Surrogate-model predictions

Within surrogate HSE06, the Sn-on-Hf substitution and a single Ni interstitial on neighbouring sites in polar orthorhombic HfO2 (remark: shallow levels aren't counted) is found to have a +2/+1 thermodynamic level below the CBM of 3.7 eV.